ML-HSE06 with spin–orbit coupling predicts that an In0.4375Ga0.5625As/GaAs0.6875P0.3125 heterostructure, strained to GaAs (110) (remark: this method failed a lab check) has a hole barrier from the first layer into the second of 0.31 eV. ML-HSE06 with spin–orbit coupling predicts that a Si0.03125Ge0.96875/In0.8125Al0.1875As0.0625P0.9375 heterostructure, strained to GaSb (001) (remark: this method failed a lab check) has a hole barrier from the first layer into the second of 0.99 eV.